Surrogate-model predictions

When the Ti3InN(110) (Pm-3m)/Mg(0001) (P63/mmc) interface is calculated with estimated r2SCAN+rVV10, the work of separation is 2.15 J m⁻².

We ran estimated r2SCAN+rVV10 on the SnSe2(0001) (P-3m1)/BP(111)B (F-43m) interface and found that its work of separation is 0.76 J m⁻².

We ran estimated r2SCAN+rVV10 on the Nb3Te(111) (Pm-3n)/TlSbTe2(0001) (R-3m) interface (remark: this method failed a lab check: work of separation) and found that its work of separation is 1.57 J m⁻².

We ran estimated r2SCAN+rVV10 on the Ti3B4(001) (Immm)/SnO2(101) (P42/mnm) interface (remark: this method failed a lab check: work of separation) and found that its work of separation is 3.82 J m⁻².

We ran estimated r2SCAN+rVV10 on the Cr(100) (Im-3m)/Ti3SiC2(0001) (P63/mmc) interface and found that its work of separation is 4.67 J m⁻².

When the ZrIr3(111) (Pm-3m)/Cu(111) (Fm-3m) interface is calculated with estimated r2SCAN+rVV10, the work of separation is 3.82 J m⁻².

We ran estimated r2SCAN+rVV10 on Zr(0001) on Al-ended Ti2AlC(0001) (211 MAX structure) (remark: this method has passed no lab check, and failed one on pairs that react) and found that its work of separation is 3.38 J m⁻².

When the Ti2AlN(0001) (P63/mmc)/ScRh3(111) (Pm-3m) interface is calculated with estimated r2SCAN+rVV10, the work of separation is 5.08 J m⁻².

We ran estimated r2SCAN+rVV10 on Ni(111) on LaPO4(001) (monazite structure) (remark: this method failed a lab check: a work of adhesion's change between two substrates) and found that its work of separation is 0.94 J m⁻².

When the Ta2Te3(20-1) (C2/m)/Rh2P(111) (Fm-3m) interface is calculated with estimated r2SCAN+rVV10, the work of separation is 1 J m⁻².

We ran estimated r2SCAN+rVV10 on the CuAu(001) (P4/mmm)/RbHoO2(0001) (R-3m) interface (remark: this method failed a lab check: work of separation) and found that its work of separation is 0.5 J m⁻².

We ran estimated r2SCAN+rVV10 on the Ag(110) (Fm-3m)/Co2FeGa(111) (Fm-3m) interface and found that its work of separation is 2.88 J m⁻².

When the CuSe2(101) (Pnnm)/Nb5N6(0001) (P63/mcm) interface is calculated with estimated r2SCAN+rVV10, the work of separation is 2.46 J m⁻².

We ran estimated r2SCAN+rVV10 on the SmRh(110) (Pm-3m)/KAuO2(010) (Pmmm) interface (remark: this method failed a lab check: work of separation) and found that its work of separation is 0.86 J m⁻².

We ran estimated r2SCAN+rVV10 on P42/mnm MgSb2O6(001) on I4/mmm Ca4Sb2O(001) and found that its work of separation is 2.52 J m⁻².

We ran estimated r2SCAN+rVV10 on the Ni3B(011) (Pnma)/HfMo2(110) (Fd-3m) interface and found that its work of separation is 5.44 J m⁻².

We ran estimated r2SCAN+rVV10 on the Ta4AlC3(0001) (P63/mmc)/GaN(100) (F-43m) interface (remark: this method failed a lab check: work of separation) and found that its work of separation is 5.29 J m⁻².

We ran estimated r2SCAN+rVV10 on Pm-3m ScRh3(100) on Fm-3m PtSn2(111) and found that its work of separation is 2.85 J m⁻².

When the MnO2(100) (P42/mnm)/CdSnP2(110) (I-42d) interface is calculated with estimated r2SCAN+rVV10, the work of separation is 1.21 J m⁻².

When P-6m2 WC(11-20) on I-42d AgGaS2(103) is calculated with estimated r2SCAN+rVV10 (remark: this method failed a lab check: work of separation), the work of separation is 2.6 J m⁻².

We ran estimated r2SCAN+rVV10 on R-3c Ti2O3(01-12) on Im-3m K(110) and found that its work of separation is 0.45 J m⁻².

We ran estimated r2SCAN+rVV10 on the VIr3(110) (Pm-3m)/YCuO2(10-10) (P63/mmc) interface (remark: this method failed a lab check: work of separation) and found that its work of separation is 2.17 J m⁻².

When Co(0001) on NiSi(011) (MnP structure) is calculated with estimated r2SCAN+rVV10 (remark: this method has passed no lab check, and failed one on pairs that react), the work of separation is 3.53 J m⁻².

When P63/mmc Ti3Al(0001) on Pm-3m ZrIr3(111) is calculated with estimated r2SCAN+rVV10, the work of separation is 5.66 J m⁻².